Machine-learning estimates, not calculations

When body-centered tetragonal In (110) on cubic YZn (100) is calculated with ML-predicted r2SCAN+rVV10, the work of separation is 2.3 J/m². We ran ML-predicted r2SCAN+rVV10 on hexagonal Y$_{5}$Ge$_{3}$ (0001) on TaN (10$\bar{1}$0) (P$\bar{6}$m2) and found that its work of separation is 1.92 J/m². We ran ML-predicted r2SCAN+rVV10 on Fm-3m NaBr(100) on R-3c AlF3(11-20) and found that its work of separation is 0.45 J/m². When tetragonal MnPd (110) on orthorhombic Cr$_{3}$C$_{2}$ (001) is calculated with ML-predicted r2SCAN+rVV10, the work of separation is 3.78 J/m². We ran ML-predicted r2SCAN+rVV10 on a film of Ce (001) on polar orthorhombic hafnia-structured HfO$_{2}$ (210) (remark: this method failed a lab check: a work of adhesion's change between two substrates) and found that its work of separation is 1.82 J/m². We ran ML-predicted r2SCAN+rVV10 on rhombohedral Bi$_{3}$Se$_{4}$ (0001) on A15 Nb$_{3}$Te (111) and found that its work of separation is 2.87 J/m². When tetragonal SrGa$_{4}$ (101) on L21 Co$_{2}$FeAl (100) is calculated with ML-predicted r2SCAN+rVV10, the work of separation is 3.34 J/m². When A15 Nb$_{3}$Au (100) on cubic LaH$_{2}$ (110) is calculated with ML-predicted r2SCAN+rVV10, the work of separation is 1.97 J/m².